{"compound": "Ge1 Pb1 Y2", "space_group": "I4₁cd", "method": "ML-HSE", "predicted E_g (with SOC) [eV]": 0.00}
{"compound": "Cd1 F6 Pt1", "space_group": "R3̄", "system": "P on the F site (PF), Δμ at the growth limit of lowest defect ΔH_f", "method": "ML-r2SCAN with HSE06 band edges", "remark": "further charges may be stable", "charge-state +1 formation energy (E_F at the VB maximum) [eV]": 3.91}
{"compound": "Cu1 Mn3", "space_group": "Fm3̄m", "method": "ML-r2SCAN+rVV10", "unsigned degree of spin polarisation at E_F [%]": 5.7}
{"compound": "CaZn₂As₂(0001)/BeS(110) interface", "method": "ML-r2SCAN+rVV10", "d_min (film–substrate) [angstrom]": 2.42}
{"compound": "Ga1 I3 La3", "space_group": "I4₁32", "method": "ML-r2SCAN+rVV10", "C11 [GPa]": 73}
{"compound": "C1 Ca3 Ge1", "space_group": "Pm3̄m", "method": "ML-r²SCAN", "Θ_D from the first moment of the phonon DOS [K]": 400}
{"compound": "Ge3 La3 Sr1 Yb3 Zn5", "space_group": "Pmn2₁", "method": "ML-r²SCAN", "cohesive energy including spin-orbit coupling [eV/atom]": 3.18}
{"compound": "NaOH·4H₂O", "space_group": "P2₁2₁2₁", "system": "neutral vacancy on the Na sublattice (VNa), Na-rich growth conditions", "method": "ML-r2SCAN+U", "change in net magnetic moment [μ_B]": 0.98}